# Estimates from a network trained on simulations for materials that may not exist (not calculations)

Within ML-DFT (r2SCAN), RbPaAs2 (No. 166) is found to have a shear modulus of 23.5 GPa.